Surrogate-model predictions

| crystal | theory | remark | work of separation [J/m^2] |
|---|---|---|---|
| B-terminated niobium diboride (0001)/sodium(110) interface | estimated r²SCAN+rVV10 | this method has passed no lab check, and failed one on pairs that react | 1.94 |